According to ML-r²SCAN+rVV10 with HSE06 band edges, R-3m RbHoO2(0001) on Pmc21 ScAlN2(110) [wurtzite (10-10)] (remark: 4f levels left out) has a conduction offset (film less substrate) of 3.26 eV.

At the ML-r²SCAN+rVV10 with HSE06 band edges level, InF3(0001)/LiO(10-10) shows a conduction offset (film less substrate) of -2.45 eV.

According to ML-r²SCAN+rVV10 with HSE06 band edges, K2PdCl6(110)/YBO3(100), fit 2 has a conduction offset (film less substrate) of -5.34 eV.

At the ML-r²SCAN+rVV10 with HSE06 band edges level, TlInSe2(100)/AlF3(01-12) shows a conduction offset (film less substrate) of -2.51 eV.

At the ML-r²SCAN+rVV10 with HSE06 band edges level, P-3m1 PtS2(0001) on P21/c Ba2TiO4(001) shows a conduction offset (film less substrate) of -4.50 eV.

At the ML-r²SCAN+rVV10 with HSE06 band edges level, R-3m RbHoO2(10-11) on P63mc GaN(0001)A, fit 2 (remark: 4f levels left out) shows a conduction offset (film less substrate) of 0.85 eV.

At the ML-r²SCAN+rVV10 with HSE06 band edges level, FeSe2(001)/BaHfN2(001) shows a conduction offset (film less substrate) of -0.69 eV.

At the ML-r²SCAN+rVV10 with HSE06 band edges level, P21/c La2Si2O7(011) on F-43m GaN(110) shows a conduction offset (film less substrate) of 2.51 eV.